Surrogate-model predictions

| Crystal | Symmetry | System | Method | Binding energy, neutral complex from neutral partners [eV] |
|---|---|---|---|---|
| alpha-quartz SiO2 | P3221 | 1NN complex of the F interstitial with one Cr atom in an interstitial position | estimated HSE06 | 4.38 |